Surrogate-model predictions for known or invented materials (not first-principles results):

Formula; Symmetry; Functional; Remark; Estimated band gap Eg [eV]
HoAuBi; P63/mmc; ML-HSE06; 4f levels left out; 0.0
Ba4ZrTi3O12; I4mm; ML-HSE06; -; 3.5
Cs2Ti(SbO3)2; R-3m; ML-HSE06; -; 3.7
NpPd2Au2F16; P-1; ML-HSE06; -; 2.0
AlTe; Fmm2; ML-HSE06; -; 1.6
Ba2CoLa6O12; R-3; ML-HSE06; -; 3.9
SrNb2Hg2TeO9; P-1; ML-HSE06; -; 2.5
AgHg2InSe4; Pmn21; ML-HSE06; -; 0.4
CsCdI3; P63/mmc; ML-DD-RSH-CAM with spin-orbit coupling; -; 4.0
PbGeO4; P3m1; ML-DD-r2SCANH with spin-orbit coupling; -; 2.0
AgScSe2; P212121; ML-HSE06; -; 1.7
KAcZnO3; Cmcm; ML-HSE06; -; 3.7
VRuSbO6; P-31c; ML-HSE06; -; 1.2
Co3Rh2S8; C2/m; ML-HSE06; -; 0.0
AgIrS2; P2/c; ML-GW (G0W0@r2SCAN); -; 1.3
Yb3Sn2S2Te2; R-3m; ML-HSE06; -; 0.2
La3Sb2O10; P-1; ML-HSE06; -; 1.6
Y6CuTe2Se3; P4/mmm; ML-HSE06; -; 0.0
TlPaSe3; R-3; ML-HSE06; -; 1.7
Cu3Sb2AsSe3; P3; ML-HSE06; -; 0.5
ScIn5S9; P63cm; ML-HSEsol; -; 1.9
La2TeS2; Immm; ML-HSE06; -; 2.8
Sr2VO4Cl; Pbcm; ML-HSE06; -; 5.3
BaPtSe3; Pnma; ML-HSE06; -; 1.0